Within an ML model of the study of adsorption in HSE06+D4 (starting from r²SCAN+rVV10's structures), an orthorhombic Pr2ZrS5(001) slab (Pnma, #62) is found to have an O* adsorption energy ΔE_ads (hybrid DFT, HSE06+D4) of 1.32 eV.